Ca2ScAg (space group P4mm, #99) by ML-DFT (r2SCAN) => elastic constant (C13) 24 GPa
Rb7Hf2NbSe13 (space group P-4m2, #115) by ML-r2SCAN+rVV10 => elastic constant (C13) 12 GPa
La2Pd3Au (space group R-3m) by ML-DFT (r2SCAN) => elastic constant (C13) 81 GPa
Mn4FePt5 (space group P4/mmm, #123) by ML-DFT (r2SCAN) => elastic constant (C13) 145 GPa
CoIr7 (space group P-6m2, #187) by ML-DFT (r2SCAN) => elastic constant (C13) 203 GPa
CoSr3 (space group Cmmm, #65) by ML-DFT (r2SCAN) => elastic constant (C13) 9 GPa
Ti5AlPb3 (space group P6_3/mcm, #193) by ML-DFT (r2SCAN) => elastic constant (C13) 52 GPa
SrY5Hg2Se9 (space group P4/mmm) by ML-r2SCAN+rVV10 => elastic constant (C13) 28 GPa
U2SnGe2 (space group P4/mbm, #127) by ML-DFT (r2SCAN) => elastic constant (C13) 56 GPa
Y2Cu4SbGe3 (space group P-4m2, #115) by ML-DFT (r2SCAN) => elastic constant (C13) 83 GPa
RaScTe2F (space group P4/mmm, #123) by ML-r2SCAN+rVV10 => elastic constant (C13) 29 GPa
Ti3BN2 (space group C2/c, #15) by ML-DFT (r2SCAN) => elastic constant (C13) 135 GPa
Ag2Ni (space group P-3m1) by ML-DFT (r2SCAN) => elastic constant (C13) 81 GPa
Li2Y7Ni2I2Br2 (space group P-3m1, #164) by ML-r2SCAN+rVV10 => elastic constant (C13) 20 GPa
Sr2SRh4Sb3 (space group Pmma) by ML-DFT (r2SCAN) => elastic constant (C13) 84 GPa
Ca2As2SIBr (space group P21/c) by ML-r2SCAN+rVV10 => elastic constant (C13) 18 GPa
Cr2In12Ir3Ru2Rh6 (space group R-3m, #166) by ML-DFT (r2SCAN) => elastic constant (C13) 113 GPa
SnO(SO3) (space group Aea2, #41) by ML-DFT (r2SCAN) => elastic constant (C13) 18 GPa
BaCoSb2 (space group Cmcm) by ML-r2SCAN+rVV10 => elastic constant (C13) 36 GPa
La5Ni2In (space group I4/mcm) by ML-DFT (r2SCAN) => elastic constant (C13) 34 GPa
MnPt7Si2 (space group I4/mmm, #139) by ML-DFT (r2SCAN) => elastic constant (C13) 168 GPa
V4FePd5 (space group P4/mmm, #123) by ML-DFT (r2SCAN) => elastic constant (C13) 129 GPa
Y9In3NiPt8Au6 (space group I4/mcm) by ML-DFT (r2SCAN) => elastic constant (C13) 92 GPa
Ho3AlIn2Rh6 (space group P4/nmm, #129) by ML-DFT (r2SCAN) => elastic constant (C13) 113 GPa